crystal; space group; theory; result
Ga2GeO5(20-21) slab; #174; ML-r2SCAN+U+rVV10; IP 7.71 eV
PbSe (110)/Ge (110); -; ML-r2SCAN+rVV10 with HSE06 band edges; valence band offset E_v(PbSe) − E_v(Ge) -0.60 eV